Output of a DFT surrogate for known or invented materials

Hg0.0625Mg0.9375S/In0.125Al0.75Ga0.125As on GaP(001); ML-HSE06+SOC (remark: this method failed a lab check); electron barrier from Hg0.0625Mg0.9375S into In0.125Al0.75Ga0.125As: -0.08 eV